| crystal | symmetry | case | functional | remark | result |
|---|---|---|---|---|---|
| In$_8$CdMg$_3$O$_{16}$ | P$\bar{4}$m2, no. 115 | H interstitial (H$_\text{i}$) | an ML model of the study of a defect (r2SCAN, against HSE06's band edges) | further charges may be stable | defect formation energy (DFE) with E$_F$ at the center of the band gap, under defect-favoring growth conditions -0.23 eV |
| Pd(001) on TiSi(001) (FeB structure) | - | - | ML-r2SCAN+rVV10 | this method failed a lab check | interfacial cleavage energy 4.51 J/m^2 |
| SnPdF$_6$ | R$\bar{3}$, no. 148 | (0001) slab, from the bulk band edges | ML-r2SCAN+U | - | ionization energy 9.18 eV |
| amorphous S-As-Si (33 at.% As and 3 at.% Si, balance S) | - | - | an ML model of a learned potential | - | specific mass 2.75 g/cm3 |
| MoNaF$_6$ | C2/m, no. 12 | - | ML-r2SCAN+U | - | predicted E$_g$ 1.59 eV |
| Ga$_2$Tc$_2$ThSb | I4/mmm, no. 139 | - | ML-PBEsol+SOC | - | electron-phonon resistivity at 300 K 51 micro-ohm cm |
| LaZn4 on In2AsP(001) | - | - | ML-r2SCAN with HSE06 band edges | this method failed a lab check | n-type Schottky barrier -0.27 eV |
| Pd2Au8Ru3 | Cmmm | - | ML-r2SCAN meta-GGA | - | predicted E$_g$ 0.00 eV |
| amorphous Mo60Y40 oxynitride with 43% N | - | - | ML-r2SCAN+rVV10 | a learned potential made the glass | formation energy per atom -2.25 eV atom⁻¹ |
| SiPt on amorphous ZrO2 | - | - | ML-r2SCAN meta-GGA | a learned potential made the glass; this method failed a lab check | WF_eff 4.15 eV |
| SmVO4 | I41/a | - | ML-r2SCAN meta-GGA | - | bulk modulus B$_0$ 150 GPa |
| Bi$_9$AlB$_2$Te$_{18}$ | Immm, no. 71 | (103) slab, from the bulk band edges | ML-HSE06 hybrid DFT | - | ionization energy 5.11 eV |